# Values estimated by a neural network

NH₄(HF)₇F (No. 14)
functional: ML-r²SCAN+rVV10 shifted to the HSE06 gap
onset of direct absorption at 1 per μm: 9.88 eV

TlMg₄In₇S₁₆ (No. 100)
functional: ML-r²SCAN shifted to the HSE06 gap
onset of direct absorption at 1 per μm: 2.17 eV

MgOI₂ (No. 5)
functional: ML-r²SCAN+rVV10 shifted to the HSE06 gap
onset of direct absorption at 1 per μm: 2.85 eV

PbHo2S4 (Pnma)
functional: ML-r²SCAN shifted to the HSE06 gap
onset of direct absorption at 1 per μm: 3.41 eV

LiBO₂ (No. 167)
functional: ML-r²SCAN shifted to the HSE06 gap
onset of direct absorption at 1 per μm: 8.12 eV

Cs₂PdCl₂F₄ (No. 139)
functional: ML-r²SCAN shifted to the HSE06 gap
onset of direct absorption at 1 per μm: 3.78 eV

CsGa(SO₄)₂ (No. 5)
functional: ML-r²SCAN shifted to the HSE06 gap
onset of direct absorption at 1 per μm: 7.73 eV

RaInIO₆ (No. 149)
functional: ML-r²SCAN shifted to the HSE06 gap with spin–orbit coupling
onset of direct absorption at 1 per μm: 4.43 eV